CuAuSn3 (0 1 6) surface (space group P-1) by ML-DFT-r2SCAN -> work function φ 4.30 eV